Surrogate-model predictions

crystal; theory; remark; work of separation [J/m²]
P6/mmm CoSn(0001) on Fm-3m PtIn2(110); surrogate r²SCAN+rVV10; -; 2.5
Fm-3m LaSb(100) on I-42m NiSi3P4(100); surrogate r²SCAN+rVV10; this method failed a lab check: work of separation; 1
BeO2H2 (001) with a Tc (10-10) overlayer; surrogate r²SCAN+rVV10; this method failed a lab check: work of separation; 0.8
Zr5Ge3 (10-10) with a PtSi (101) overlayer; surrogate r²SCAN+rVV10; -; 3.8
NbFeSb (100) with a TiGa3 (001) overlayer; surrogate r²SCAN+rVV10; this method failed a lab check: work of separation; 3.1
P4/mmm NbIr(100) on P4/mmm Ba2Nb5O9(001); surrogate r²SCAN+rVV10; -; 2.6
NaI (100) with an ErSb (100) overlayer; surrogate r²SCAN+rVV10; this method failed a lab check: work of separation; 0.7
Au (110) with a V8N (110) overlayer; surrogate r²SCAN+rVV10; -; 4.5
Al (111) with an YCu5 (0001) overlayer; surrogate r²SCAN+rVV10; -; 3.5
ScGe (111) with a Nb2B3 (010) overlayer; surrogate r²SCAN+rVV10; -; 3.1
Pd2Si (0001) with a LaMg (111) overlayer; surrogate r²SCAN+rVV10; -; 3
Ti2O3 (11-20) with a LuIr2 (111) overlayer; surrogate r²SCAN+rVV10; -; 2.7